Predictions of a model fitted to DFT for real and hypothetical materials (not simulated directly)

[ML-r2SCAN+rVV10 with HSE06 band edges] LaInGeS4 (space group P21), Sb on Ge's site, in the growth that favours it most (remark: further charges may be stable): formation energy ΔEf with the Fermi level at the center of the bandgap = 0.98 eV
[an ML model of the study of a defect (r2SCAN, against HSE06's band edges)] TaNb2Cu9O12 (space group P21), interstitial F (remark: further charges may be stable): formation energy of the defect with the Fermi level at mid-gap, under growth conditions that favour it = 0.45 eV
[ML-r2SCAN+rVV10 with HSE06 band edges] SnSe₂ (space group #164), Ag replacing Se, under the most favorable growth conditions for the defect (remark: further charges may be stable): formation energy ΔEf with the Fermi level at the center of the bandgap = 0.88 eV
[ML-r2SCAN+rVV10 with HSE06 band edges] Ba₂BiInSe₅ (space group #36), La replacing Ba, under the most favorable growth conditions for the defect (remark: further charges may be stable): formation energy ΔEf with the Fermi level at the center of the bandgap = -0.08 eV
[ML-r2SCAN+rVV10 with HSE06 band edges] Tl2SiF6 (space group Fm-3m), C on Tl's site, in the growth that favours it most (remark: further charges may be stable): formation energy ΔEf with the Fermi level at the center of the bandgap = 3.11 eV
[ML-r2SCAN with HSE06 band edges] K₄(H₂As₂O₇)₂·H₂O (space group #15), missing H atom, under the most favorable growth conditions for the defect (remark: further charges may be stable): formation energy ΔEf with the Fermi level at the center of the bandgap = 1.09 eV
[ML-r2SCAN with HSE06 band edges] Li₅AlO₄ (space group #61), C replacing O, under the most favorable growth conditions for the defect (remark: further charges may be stable): formation energy ΔEf with the Fermi level at the center of the bandgap = 3.64 eV
[ML-r2SCAN+rVV10 with HSE06 band edges] ordered In₀.₈₇₅Al₀.₁₂₅Sb (space group #216), Mg replacing In, under the most favorable growth conditions for the defect (remark: further charges may be stable): formation energy ΔEf with the Fermi level at the center of the bandgap = 0.32 eV
[ML-r2SCAN with HSE06 band edges] AgCuCdSiSe₄ (space group #82), missing Se atom, under the most favorable growth conditions for the defect (remark: further charges may be stable): formation energy ΔEf with the Fermi level at the center of the bandgap = 1.77 eV
[ML-r2SCAN with HSE06 band edges] Pb₅Zr₄PaO₁₅ (space group #8), F replacing O, under the most favorable growth conditions for the defect (remark: further charges may be stable): formation energy ΔEf with the Fermi level at the center of the bandgap = 0.68 eV
[an ML model of the study of a defect (r2SCAN+rVV10, against HSE06's band edges)] AgYS₂ (space group #99), F replacing S (remark: further charges may be stable): formation energy of the defect with the Fermi level at mid-gap, under growth conditions that favour it = 1.43 eV
[an ML model of the study of a defect (r2SCAN, against HSE06's band edges)] SiS₂ (space group #122), Cr replacing Si (remark: further charges may be stable): formation energy of the defect with the Fermi level at mid-gap, under growth conditions that favour it = 1.27 eV
[ML-r2SCAN with HSE06 band edges] Ca2Sn (space group Pnma), La on Ca's site, in the growth that favours it most (remark: further charges may be stable): formation energy ΔEf with the Fermi level at the center of the bandgap = 0.08 eV
[an ML model of the study of a defect (r2SCAN, against HSE06's band edges)] Al₂SiTe (space group #122), Ge replacing Al (remark: further charges may be stable): formation energy of the defect with the Fermi level at mid-gap, under growth conditions that favour it = 1.10 eV
[ML-r2SCAN+rVV10 with HSE06 band edges] Ag2CdGeTe2Se2 (space group C2), N on Se's site, in the growth that favours it most (remark: further charges may be stable): formation energy ΔEf with the Fermi level at the center of the bandgap = 2.94 eV
[ML-r2SCAN+rVV10 with HSE06 band edges] CdAlAsS (space group #1), Al on the Cd site, under the most favorable growth conditions for the defect (remark: further charges may be stable): formation energy ΔEf with the Fermi level at the center of the bandgap = 0.14 eV
[ML-r2SCAN+rVV10 with HSE06 band edges] Ga₂GeTe (space group #122), Mg replacing Ga, under the most favorable growth conditions for the defect (remark: further charges may be stable): formation energy ΔEf with the Fermi level at the center of the bandgap = 1.19 eV
[an ML model of the study of a defect (r2SCAN+rVV10, against HSE06's band edges)] Sr₃N₂ (space group #206), C replacing N (remark: further charges may be stable): formation energy of the defect with the Fermi level at mid-gap, under growth conditions that favour it = 2.70 eV
[an ML model of the study of a defect (r2SCAN, against HSE06's band edges)] Cd₃Ga₂O₆ (space group #139), interstitial N (remark: further charges may be stable): formation energy of the defect with the Fermi level at mid-gap, under growth conditions that favour it = 3.97 eV
[an ML model of the study of a defect (r2SCAN, against HSE06's band edges, with one trapped carrier's self-interaction removed)] SrCa₂GeS₄ (space group #156), Sr on the Ge site (remark: further charges may be stable): formation energy of the defect with the Fermi level at mid-gap, under growth conditions that favour it = 0.31 eV
[ML-r2SCAN with HSE06 band edges] Ga7LaP8 (space group F-43m), La vacancy, in the growth that favours it most (remark: further charges may be stable): formation energy ΔEf with the Fermi level at the center of the bandgap = 2.00 eV
[ML-r2SCAN with HSE06 band edges] PdSe (space group #84), missing Pd atom, under the most favorable growth conditions for the defect (remark: further charges may be stable): formation energy ΔEf with the Fermi level at the center of the bandgap = 1.53 eV
[an ML model of the study of a defect (r2SCAN, against HSE06's band edges)] LiGa2VN4 (space group I-42m), O on N's site (remark: further charges may be stable): formation energy of the defect with the Fermi level at mid-gap, under growth conditions that favour it = 0.30 eV
[ML-r2SCAN with HSE06 band edges] ordered Mg₀.₅Zn₀.₅Se₀.₅S₀.₅ (space group #160), K replacing S, under the most favorable growth conditions for the defect (remark: further charges may be stable): formation energy ΔEf with the Fermi level at the center of the bandgap = 2.61 eV